KBa2PaS5 [Immm, No. 71] by ML-r2SCAN+rVV10 shifted to the HSE06 gap => direct-transition absorption onset at α = 10 × 10⁴ cm⁻¹ 3.18 eV
HfMgSn [P-62m] by ML-r²SCAN => ρλ 46.5 ×10⁻¹⁶ Ω m²
tetragonal AgAlS2(110) with a cubic NbRuSb(110) overlayer by ML-r2SCAN+rVV10 with HSE06 band edges => barrier height for electrons going from AgAlS2 to NbRuSb -0.80 eV
Sc2NiBi2 [P4/mbm, No. 127] by ML-r²SCAN => modulus of hydrostatic compression 74 GPa
Sr2AgCuO4 [P4/mmm, No. 123] by ML-r²SCAN => min(E_non-FM) − EFM -42 meV per magnetic atom
C12H22Ga12Cl12N4 [P-1, No. 2] by ML-r2SCAN+rVV10 shifted to the HSE06 gap => direct-transition absorption onset at α = 1 × 10⁴ cm⁻¹ 4.70 eV
Mg3Sc2O5F2 [I4/mmm, No. 139] by ML-r2SCAN shifted to the HSE06 gap => RI at 589 nm (polarization ⊥ c) 1.76
NbRhGa [P-62m, No. 189] by ML-r²SCAN => modulus of hydrostatic compression 208 GPa
La2AgLu3Ge4 [P-4m2, No. 115] by ML-r²SCAN => √⟨v_F²⟩ 3.11 ×10⁵ m/s
Pd2Sc2O7 [Fd-3m, No. 227] by ML-r2SCAN shifted to the HSE06 gap => long-wavelength refractive index 2.65
Sr3MgSi2S8 [P-43m, No. 215] by ML-r2SCAN + spin-orbit coupling => linear spin-splitting coefficient of the conduction band 0.0284 eV Å
RbLiPuS3 [R-3c, No. 167] by ML-r2SCAN shifted to the HSE06 gap => nc(589 nm) 2.56